The numbers that follow are not calculations or measurements: all are machine-learned estimates of what the specified method would give. Some random noise has been added.

Going by surrogate r2SCAN+rVV10, the relaxed separation energy per unit area for TiN(001)/Y2O3(110) (bixbyite structure) with O at 0.44 monolayer coverage between film and substrate (remark: this method failed a lab check: a work of adhesion's change between two substrates) should be 1.4 J/m2.
The surrogate HSE06 functional places the complex binding energy (sum of the two neutral formation energies minus that of the neutral pair) for substitutional C on the O site in the first coordination shell of F at an interstitial site in GeO2 (P3121) at 3.8 eV.
With the surrogate r2SCAN+rVV10 functional, the work of separation (relaxed separated slabs minus the joined interface, per unit area, with the impurity on its preferred side) for Ag(001)/ZrO2(100) (polar orthorhombic hafnia structure) with Cl at an areal density of 9.7 nm^-2 between film and substrate (remark: this method failed a lab check: a work of adhesion's change between two substrates) works out to 0.60 J/m².
When one Ru atom in place of a host Si atom paired with Se on the Ge sublattice at nearest-neighbour distance in SiGe (F-43m) is treated with surrogate HSE06, the pair stabilization energy (energy saved by combining two neutral defects into a neutral complex) is about 2.1 eV.
